Compound	Symmetry	System	Functional	Remark	Result
junction between Hg₀.₆₈₇₅Cd₀.₃₁₂₅S₀.₈₁₂₅Se₀.₁₈₇₅ and ZnTe, coherently strained to (001)-oriented GaSb	-	-	ML-HSE06 + SOC	this method failed a lab check	valence-band edge of Hg₀.₆₈₇₅Cd₀.₃₁₂₅S₀.₈₁₂₅Se₀.₁₈₇₅ above that of ZnTe -0.52 eV
K₄YNp₃S₈	R3̄m	-	ML-r²SCAN+rVV10	-	B_0 49.0 GPa
ordered Al₀.₈₇₅Ga₀.₁₂₅N	Cm	Mg replacing Al (MgAl)	ML-r²SCAN with HSE06 band edges	further charges may be stable	(0/−1) charge transition level above the VBM 1.00 eV
Ti-Ta-Si-O glass (cation ratio Ti:Ta:Si = 53:29:18)	-	-	ML-r2SCAN	a learned potential made the glass	predicted bandgap with tail states 3.07 eV